Estimated by a model fitted to DFT

At the surrogate HSE06 level, the Cr_C–V_C complex [-1] in SiC (space group P63mc) (4H) shows a migration energy of 4.18 eV. According to estimated HSE06, Ta on interstitial sites carrying total charge 0 in Ge (diamond-cubic) has a hopping barrier for long-range diffusion of 1.83 eV. According to surrogate r2SCAN, migration of interstitial Sn in ZnS (space group F-43m) (zinc-blende, charge +2) has a rate-limiting migration barrier of 1.09 eV. At the ML-predicted HSE06 level, W in interstitial configuration in the +2 charge state in ZnTe (zinc-blende) shows a migration barrier of 1.33 eV. At the estimated HSE06 level, Pt_int, q = +1 in InGaZnO4 (space group P2/m) (ordered crystalline) shows a diffusion barrier of 1.09 eV. At the ML-HSE06 level, C interstitial in the 0 charge state in zinc-blende ZnSe shows a rate-limiting migration barrier of 1.13 eV. At the ML-estimated r2SCAN level, the +1 state of Mn_int in HfO2 (space group Pca21) (polar orthorhombic) shows a migration barrier of 2.35 eV. According to ML-HSE06, mobile interstitial Cd in the 0 charge state in rhombohedral YOF has a hopping barrier for long-range diffusion of 1.27 eV. At the ML-estimated r2SCAN level, I migration by the vacancy mechanism in GaN (space group P63mc) (wurtzite, on N's site, paired with a vacancy of N, charge +3) shows a kinetic barrier to long-range diffusion of 3.99 eV. According to surrogate hybrid DFT (HSE06), diffusion of interstitial vanadium in cadmium telluride (neutral) has a migration barrier of 0.79 eV. At the surrogate r2SCAN level, interstitially diffusing W with charge +6 in Al2O3 (θ-phase) shows an energy barrier for diffusion (excluding formation) of 2.5 eV. According to ML-predicted HSE06, interstitially diffusing Ar in the -2 charge state in hafnon, HfSiO4 has a diffusion barrier of 0.63 eV. At the surrogate HSE06 level, mobile interstitial Ta, q = +1 in rhombohedral LaAlO3 shows a migration enthalpy of 1.48 eV.